Cu3Cr4TiO12 (Im-3) / ML-r2SCAN+U / DOS spin polarization at E_F 99 %
Ni3Rh3Ga (R-3) / ML-r2SCAN / unscreened Drude plasma frequency ħω_p 3.3 eV
monoclinic Sr3Zn2Sn4 (#12) / ML-r2SCAN / ε_2 at 1.5 eV excluding the intraband (Drude) term 17
monoclinic MnTa2Pd6 (#12) / ML-r2SCAN / smallest intraband plasma frequency 2.4 eV